# A fitted model's guesses (not first-principles results)

With ML-r2SCAN+rVV10, we obtain for Te80W20 glass (remark: a learned potential made the glass) a mass density (ρ) of 6.45 g/cc.